Learned estimates of DFT results for possibly hypothetical materials

TaPt/amorphous Al2O3 gate stack
functional: ML-DFT (r2SCAN)
remark: a learned potential made the glass; this method failed a lab check
EWF: 4.4 eV

tetragonal CrMn2InN (112) surface in P4/mmm, tetragonal
functional: ML-DFT (r2SCAN)
surface energy σ: 1.3 J/m^2

tetragonal NbMnRh2 (001) surface in P4/mmm, tetragonal
functional: ML-DFT (r2SCAN)
vacuum work function: 4.0 eV

Ba3GaAs3 in Cmce
functional: ML-hybrid DFT (HSE06)
high-frequency dielectric constant ε_∞: 8

cubic AlAs(110)/cubic CdSe(110)
functional: ML-r²SCAN+rVV10 with HSE06 band edges
valence band offset of AlAs with respect to CdSe: 0.6 eV

LaCoSn in P-6m2
functional: ML-DFT (r2SCAN)
ΔH_f: -0.4 eV/atom

amorphous Ti0.8Al0.2O1.9/GaN interface
functional: ML-r²SCAN with hybrid band edges
remark: a learned potential made the glass; this method failed a lab check
conduction band offset (Ti0.8Al0.2O1.9 minus GaN): 0.8 eV

Ti(0001) on top of YB-terminated aluminium diboride-type YB2(11−21)
functional: ML-r²SCAN+rVV10
remark: this method failed a lab check
interfacial work of separation: 4.0 J/m^2

Si0.8125Ge0.0625Sn0.125/Si0.75Ge0.25 on Ge(001)
functional: ML-HSE06+SOC
remark: this method failed a lab check
valence band offset of Si0.8125Ge0.0625Sn0.125 with respect to Si0.75Ge0.25: 0.0 eV

tetragonal Ba2InPaO6 in I4/m, tetragonal
functional: ML-hybrid DFT (HSE06)
estimated energy band gap: 5.4 eV

amorphous In46Ir38Ti16 oxide
functional: ML-r²SCAN with HSE06's shift
remark: a learned potential made the glass; this method failed a lab check
estimated optical band gap E_g from the Tauc plot: 3.4 eV

cubic Li2RhGe in F-43m, cubic
functional: ML-r²SCAN+rVV10
ΔH_f: -0.5 eV/atom

hexagonal BaAuGe3 in P-62m, hexagonal
functional: ML-DFT (r2SCAN)
modulus of elasticity in shear: 30 GPa

Ca5Si3/F-terminated diamond(111) contact
functional: ML-r²SCAN with HSE06 band edges
remark: this method failed a lab check
electron barrier height: 0.7 eV

cubic ZnIn2Se4 in Fd-3m, cubic
functional: ML-DFT (r2SCAN)
average lattice thermal conductivity κ_L at 300 K without isotope scattering (Boltzmann transport equation, r2SCAN): 4 W/(m K)

Sc7Ti2TaC10 in P-1, (120) surface
functional: ML-DFT (r2SCAN)
vacuum work function: 3.8 eV

monoclinic HgCd2S3 in Cc, monoclinic, nitrogen on the sulfur site
functional: an ML model of the study of a defect (r²SCAN+rVV10, against HSE06's band edges)
remark: further charges may be stable
defect formation energy for a midgap Fermi level, minimized over the allowed atomic chemical potentials: 4.1 eV

cubic BaSb6As6Ir2Ru2 in Im-3, cubic
functional: ML-DFT (r2SCAN)
orientation-averaged linear expansion coefficient α(300 K): 8 10⁻⁶/K

Rb3La(BO3)2 in Pnnm
functional: ML-hybrid DFT (HSE06)
high-frequency dielectric constant ε_∞: 2.7

amorphous Si0.6Y0.34Nb0.06O1.86
functional: ML-r²SCAN with HSE06's shift
remark: a learned potential made the glass; this method failed a lab check
estimated optical band gap E_g from the Tauc plot: 5.0 eV

monoclinic RaCu2ThS4 in Cm, monoclinic, radium-site vacancy, in the growth limit that most favours this defect
functional: ML-r²SCAN with HSE06 band edges
remark: further charges may be stable
formation energy with the Fermi level at midgap: 0.5 eV

tetragonal Rb2CaH4 in I4/mmm, tetragonal
functional: ML-DFT (r2SCAN)
effective mass of a hole (m*_h): 2.6 m0

P63mc ZnO(11-20) on F-43m GaP(110)
functional: ML-r²SCAN+rVV10 with HSE06 band edges
valence band offset of ZnO with respect to GaP: -1.7 eV

Ba2Ca4Co6Cl3 in P-6m2
functional: ML-DFT (r2SCAN)
modulus of elasticity in shear: 23 GPa